Rough figures, taken from calculations and perturbed at random

Formula & Space group & System & Theory & Remark & Result \\
\hline
monoclinic ZrO2 & P21/c & Ca on Zr's site next to Ti on Zr's site & approximate HSE06 & the host may rearrange around Ca_Zr–Ti_Zr(+1); a lower state of Ca_Zr–Ti_Zr(+1) may be missing; the host may rearrange around Ca_Zr(0) & binding energy ((Ca(Zr)–Ti(Zr))^+ formed from Ca(Zr)^0 + Ti(Zr)^+, isolated defects minus complex) 1.5 eV \\
c-In2O3 & - & F(i)-F(i) complex & approximate HSE06 & F_i–F_i(0) can rearrange into a lower defect; F_i–F_i can rearrange into a lower defect; F_i can rearrange into a lower defect & binding energy ((F(i)–F(i))^0 formed from F(i)^0 + F(i)^0, isolated defects minus complex) 0.23 eV \\
ordered Hf0.5Zr0.5O2 & No. 7 & Y(Zr)-Ga(Hf) complex, ordered alloy & approximate HSE06 & - & binding energy (neutral defects, isolated defects minus complex) 1.46 eV \\
cuprite Cu2O & - & Na(Cu)-N(O) complex & approximate HSE06 & - & binding energy ((N(O)–Na(Cu))^- formed from N(O)^- + Na(Cu)^0, isolated defects minus complex) -1.06 eV \\